{"compound": "KHYO2", "space_group": "Cmcm", "method": "ML-r2SCAN", "hydrostatic bulk modulus [GPa]": 50}
{"compound": "rhombohedral Ta9Y9Ge3C7", "space_group": "R-3m", "method": "ML-r2SCAN", "reflectance (550 nm) [%]": 45.5}
{"compound": "rhombohedral PuBi3K3Te8", "space_group": "R-3m", "method": "ML-r2SCAN+rVV10 shifted to the HSE06 gap", "refractive index at long wavelengths": 3.23}
{"compound": "triclinic GaPdAg2F6", "space_group": "P-1", "method": "ML-r2SCAN", "predicted gap slope with log volume [eV]": 0.09}
{"compound": "trigonal VNp2OC", "space_group": "P3m1", "method": "ML-r2SCAN", "predicted band gap with spin-orbit coupling [eV]": 0.00}
{"compound": "monoclinic PtCu6GeP", "space_group": "C2", "method": "ML-r2SCAN", "largest atomic moment [μB]": 0.208}
{"compound": "monoclinic TaLi3O4", "space_group": "P2/c", "system": "300 K", "method": "ML-r2SCAN", "four phonon percent of heat carrying phonons scattering": 10.2}
{"compound": "La4Ru3In", "space_group": "R-3m", "method": "ML-r2SCAN", "absorption of a small sphere in water (400 to 700 nm) [μm²/μm³]": 13.3}